Estimates from a network trained on simulations for possibly hypothetical materials

* orthorhombic Nb2SbS10 (space group P2_12_12): ML-r²SCAN+D4 bulk modulus 16.4 GPa
* crystalline IrNi/ZrO2 interface: ML-r²SCAN (remark: a learned potential made the glass) work per unit area to separate the interface without relaxation 1.62 J/m^2
* K(110)/KBr(110): ML-r²SCAN+rVV10 (remark: this method failed a lab check) work of separation W_sep 0.19 J/m^2
* rhombohedral ordered Zn0.25Cd0.75Se(11-20) slab (space group R3m): ML-r²SCAN+rVV10 IP 5.98 eV
* Mn2Pd (space group P2/c): ML-r²SCAN bulk modulus 112 GPa
* Ni(110)/monolayer SnS junction: ML-r²SCAN+rVV10 with HSE06 band edges (remark: this method failed a lab check) n-type SBH 0.73 eV
* PbHfO3/CaSnO3, coherently strained to (001)-oriented LaLuO3: an ML model of a dielectric-dependent hybrid with spin–orbit coupling (remark: this method failed a lab check) electron barrier from PbHfO3 into CaSnO3 -0.50 eV
* tetragonal Zn2TiO4 (space group P4_322), V_O migration, ion charge: -2, path: the easiest: ML-HSE06 on a learned potential's paths activation barrier for hopping 0.83 eV